Machine-learning estimates, not calculations

{"compound": "P21/m Ta2Se3(10-1) on P4/mmm TlAlF4(001)", "method": "ML-predicted r2SCAN+rVV10", "remark": "this method failed a lab check: work of separation", "work of separation [J m-2]": 0.21}
{"compound": "Pt₃Ge(101) with an Ir(110) overlayer", "method": "ML-predicted r2SCAN+rVV10", "work of separation [J m-2]": 4.21}
{"compound": "CdTe(110) with a RbHoO₂(101̄1) overlayer", "method": "ML-predicted r2SCAN+rVV10", "work of separation [J m-2]": 0.64}
{"compound": "ZnO(0001)A with a WSi₂(101) overlayer", "method": "ML-predicted r2SCAN+rVV10", "remark": "this method failed a lab check: work of separation", "work of separation [J m-2]": 2.23}
{"compound": "W₂C(101) with an Ir(110) overlayer", "method": "ML-predicted r2SCAN+rVV10", "work of separation [J m-2]": 5.94}
{"compound": "Rb₂S₃(110) with an Ag(110) overlayer", "method": "ML-predicted r2SCAN+rVV10", "remark": "this method failed a lab check: work of separation", "work of separation [J m-2]": 0.55}
{"compound": "Te(101̄0) with a CuAl₂(101) overlayer", "method": "ML-predicted r2SCAN+rVV10", "remark": "this method failed a lab check: work of separation", "work of separation [J m-2]": 1.08}
{"compound": "Hf₅Ge₃(101̄0) with a TbZn(110) overlayer", "method": "ML-predicted r2SCAN+rVV10", "work of separation [J m-2]": 2.97}
{"compound": "BaNb₄O₆(001) with a BaNbO₃(100) overlayer", "method": "ML-predicted r2SCAN+rVV10", "work of separation [J m-2]": 2.98}
{"compound": "RbAlF₄(100) with an ErMg(110) overlayer", "method": "ML-predicted r2SCAN+rVV10", "remark": "this method failed a lab check: work of separation", "work of separation [J m-2]": 0.97}
{"compound": "Pt₂Si₃(0001) with a Ta₅B₆(010) overlayer", "method": "ML-predicted r2SCAN+rVV10", "work of separation [J m-2]": 4.06}
{"compound": "Cd(0001) with a TaIr₃(111) overlayer", "method": "ML-predicted r2SCAN+rVV10", "work of separation [J m-2]": 2.65}
{"compound": "Cu₃Au(111) on Al-terminated 312 MAX-type Ti₃AlC₂(0001)", "method": "ML-predicted r2SCAN+rVV10", "remark": "this method has passed no lab check, and failed one on pairs that react", "work of separation [J m-2]": 3.09}
{"compound": "Tl(0001) on FeB-type HfSi(111)", "method": "ML-predicted r2SCAN+rVV10", "remark": "this method has passed no lab check, and failed one on pairs that react", "work of separation [J m-2]": 1.36}
{"compound": "AuSn(101̄1) with a FeNi(001) overlayer", "method": "ML-predicted r2SCAN+rVV10", "work of separation [J m-2]": 2.56}
{"compound": "Nb₂B₃(010) with a CoSi₂(110) overlayer", "method": "ML-predicted r2SCAN+rVV10", "work of separation [J m-2]": 4.09}
{"compound": "I41/amd Sn(100) on P63/mmc Zr(0001)", "method": "ML-predicted r2SCAN+rVV10", "work of separation [J m-2]": 3.19}
{"compound": "P63/mmc Er(0001) on P-6m2 TaN(10-10)", "method": "ML-predicted r2SCAN+rVV10", "work of separation [J m-2]": 3.61}
{"compound": "Ir(100) with a Rh₂P(110) overlayer", "method": "ML-predicted r2SCAN+rVV10", "work of separation [J m-2]": 4.6}
{"compound": "Nb₃Te₄(101̄0) with a PtAl(100) overlayer", "method": "ML-predicted r2SCAN+rVV10", "work of separation [J m-2]": 1.5}
{"compound": "CaPtO₃(110) with a Rb₂PbCl₆(110) overlayer", "method": "ML-predicted r2SCAN+rVV10", "work of separation [J m-2]": 1.05}
{"compound": "Ag₂BaSnS₄(001) with a NaI(100) overlayer", "method": "ML-predicted r2SCAN+rVV10", "work of separation [J m-2]": 0.25}
{"compound": "cubic SrZrO₃(100) with a Pt(111) overlayer", "method": "ML-predicted r2SCAN+rVV10", "remark": "this method failed a lab check: work of separation", "work of separation [J m-2]": 1.6}
{"compound": "Sr₂ZnN₂(001) with a CoAl(110) overlayer", "method": "ML-predicted r2SCAN+rVV10", "remark": "this method failed a lab check: work of separation", "work of separation [J m-2]": 0.93}